Estimates, from a fitted model

Columns: ML-estimated heat of formation [eV atom⁻¹]; ML-estimated volume per atom [Å³]
neptunium trisulfide | -1.34 22
ThZr₂O₆ | -3.92 12.9
U₀.₉₆Ti₂.₀₄O₆ | -3.43 12.3
Zn₃UO₆ | -2.38 12.3